Machine-learning estimates, not calculations

When NiSi2(111) on top of trigonal La2O3(0001) is calculated with surrogate r2SCAN+rVV10 (remark: this method failed a lab check: work of separation), the work of separation W_sep is 1.74 J/m².

We ran surrogate r2SCAN+rVV10 on NbAs2(20-1) on top of PdGe(111) and found that its work of separation W_sep is 2.16 J/m².

When PdTe(0001) on top of Zr3O(0001) is calculated with surrogate r2SCAN+rVV10, the work of separation W_sep is 3.47 J/m².

When PtSi(101) on top of TiSi2(010) [Fddd] is calculated with surrogate r2SCAN+rVV10, the work of separation W_sep is 2.84 J/m².

We ran surrogate r2SCAN+rVV10 on InGaZnO4(11-20) on top of cubic GeTe(111) and found that its work of separation W_sep is 0.86 J/m².

We ran surrogate r2SCAN+rVV10 on Mo2C(010) on top of Ta4AlC3(0001) and found that its work of separation W_sep is 5.02 J/m².

We ran surrogate r2SCAN+rVV10 on Cmcm VB(010) on Pmn21 Cu3AsS4(110) (remark: this method failed a lab check: work of separation) and found that its work of separation W_sep is 2.87 J/m².

We ran surrogate r2SCAN+rVV10 on TaMoN(001) on top of BiFeO3(11-20) (remark: this method failed a lab check: work of separation) and found that its work of separation W_sep is 2.03 J/m².

When Fm-3m Pt(100) on Pm-3m Sr3SnO(100) is calculated with surrogate r2SCAN+rVV10, the work of separation W_sep is 3.03 J/m².

We ran surrogate r2SCAN+rVV10 on NiTe2(0001) on top of Sc5Si3(0001) and found that its work of separation W_sep is 2.26 J/m².

We ran surrogate r2SCAN+rVV10 on MnAs(10-11) on top of La2O2S(0001) (remark: this method failed a lab check: work of separation) and found that its work of separation W_sep is 1.04 J/m².

When TaN(10-11) [P-6m2] on top of Sn(110) is calculated with surrogate r2SCAN+rVV10, the work of separation W_sep is 2.83 J/m².

We ran surrogate r2SCAN+rVV10 on Fm-3m Co(111) on Pnnm In4Se3(010) (remark: this method failed a lab check: work of separation) and found that its work of separation W_sep is 0.91 J/m².

When ScSb(100) on top of MgGeAs2(110) is calculated with surrogate r2SCAN+rVV10 (remark: this method failed a lab check: work of separation), the work of separation W_sep is 0.84 J/m².

We ran surrogate r2SCAN+rVV10 on P63/m Sr3GaN3(0001) on Fm-3m CeO2(111) and found that its work of separation W_sep is 1.11 J/m².

When V3S(110) on top of CaCd2Sb2(0001) is calculated with surrogate r2SCAN+rVV10 (remark: this method failed a lab check: work of separation), the work of separation W_sep is 1.35 J/m².

When YbHg(110) on top of Ta(110) is calculated with surrogate r2SCAN+rVV10, the work of separation W_sep is 2.66 J/m².

When Sn(100) on top of Ni3Sn4(001) is calculated with surrogate r2SCAN+rVV10, the work of separation W_sep is 1.38 J/m².

When Pnma Cr3C2(100) on Fm-3m Ag(100) is calculated with surrogate r2SCAN+rVV10, the work of separation W_sep is 2.72 J/m².

When La(001) on WO3(−101) (monoclinic tungsten trioxide structure) is calculated with surrogate r2SCAN+rVV10 (remark: this method failed a lab check: a work of adhesion's change between two substrates), the work of separation W_sep is 2.16 J/m².

We ran surrogate r2SCAN+rVV10 on I-4 Cu2ZnGeTe4(001) on Fm-3m GeTe(100) and found that its work of separation W_sep is 0.75 J/m².

We ran surrogate r2SCAN+rVV10 on NbSe2(0001) on top of LiTl(110) and found that its work of separation W_sep is 1.22 J/m².

When Cmcm ZrTe5(010) on I41md NbAs(103) is calculated with surrogate r2SCAN+rVV10, the work of separation W_sep is 0.53 J/m².

When Fm-3m Co2FeAl(110) on P21/m ZrTe3(001) is calculated with surrogate r2SCAN+rVV10, the work of separation W_sep is 1.59 J/m².

When Pt(111)/Ru-terminated RuSi(111) is calculated with surrogate r2SCAN+rVV10 (remark: this method has passed no lab check, and failed one on pairs that react), the work of separation W_sep is 3.78 J/m².

We ran surrogate r2SCAN+rVV10 on BaZrO3(100) on top of MgAl2O4(100) and found that its work of separation W_sep is 2.05 J/m².

When R-3 Pd20Te7(01-12) on Immm LiC(101) is calculated with surrogate r2SCAN+rVV10 (remark: this method failed a lab check: work of separation), the work of separation W_sep is 0.91 J/m².

When Ru5Si3(100) on top of In(101) is calculated with surrogate r2SCAN+rVV10, the work of separation W_sep is 2.86 J/m².

When PbO(100) on top of PtF4(010) is calculated with surrogate r2SCAN+rVV10, the work of separation W_sep is 0.69 J/m².

We ran surrogate r2SCAN+rVV10 on P63mc InN(10-10) on Fm-3m HoN(100) and found that its work of separation W_sep is 1.46 J/m².

When Cu(001)/ScPO4(100) is calculated with surrogate r2SCAN+rVV10 (remark: this method failed a lab check: a work of adhesion's change between two substrates), the work of separation W_sep is 0.72 J/m².

When YZn(110) on top of rhombohedral Ga2O3(0001) is calculated with surrogate r2SCAN+rVV10 (remark: this method failed a lab check: work of separation), the work of separation W_sep is 2.69 J/m².